Within ML-r²SCAN, Ba8Sr7WO4(O2)14 in P1 is found to have a predicted band gap of 2.46 eV.
Sr4AlTaO8 in Cmmm, no. 65 was studied in ML-r²SCAN, where its bulk modulus B0 equals 137 GPa.
the copper gallium oxide (01-12)/Ca4Bi2O(001) interface was studied in ML-r2SCAN+rVV10 with HSE06 band edges, where its ΔEv (film relative to the substrate) equals -2.14 eV.
Within ML-r2SCAN with HSE06 band edges, Ca5Au3 on Si(001), with segregated Ag (remark: this method failed a lab check) is found to have an electron Schottky barrier of 0.29 eV.
Within ML-r²SCAN, Y2Zn2O5 in Pnma, no. 62 is found to have an electronic contribution to the dielectric constant of 3.96.
Within ML-HSE06 + SOC, an InAlAs (In fraction 0.75)/HgCdS (Hg fraction 0.1875) heterostructure (substrate: InP(001)) (remark: this method failed a lab check) is found to have a ΔEc (second layer relative to the first layer) of -0.31 eV.
Interstitial Zn diffusion in BaAuZn in P6_3/mmc, no. 194 (path: the easiest) was studied in ML-r2SCAN+rVV10 on a learned potential's paths, where its activation energy for migration equals 0.34 eV.
Within ML-r²SCAN, Sr3LiSbO6 in R-3c, no. 167 (remark: without LO-TO splitting) is found to have a highest Γ-point phonon frequency of 672 cm-1.
Yb3Lu5O12 in R-3, no. 148 was studied in ML-HSE06, where its predicted band gap equals 4.65 eV.
an InGaAs (In fraction 0.75)/indium phosphide heterostructure (substrate: InAs0.9375Sb0.0625(110)) was studied in ML-HSE06 + SOC (remark: this method failed a lab check), where its ΔEv (first layer relative to the second layer) equals 0.33 eV.
Within ML-HSE06, ordered Sr0.5Ca0.5SnPd in R-3m, no. 166 is found to have a predicted band gap of 0.00 eV.
Within ML-r²SCAN, the (100) surface plane of Fr2BeBr4 in Pnma, no. 62 (from the bulk band edges) is found to have an ionization potential of 6.22 eV.
Within ML-r2SCAN+rVV10, Zr5Pb2Te2 in Cmce, no. 64 is found to have a bulk modulus B0 of 97 GPa.
Within ML-r²SCAN, the (211) surface of TaFeOsAl in F-43m (from the bulk band edges) is found to have an ionization potential of 4.30 eV.
Rb6V2O7(O2) in P2_1, no. 4 was studied in ML-r²SCAN, where its predicted band gap equals 2.73 eV.
Within ML-r2SCANh, NaYIn4Ge2O12 in Pmn2_1, no. 31 is found to have an εs of 12.7.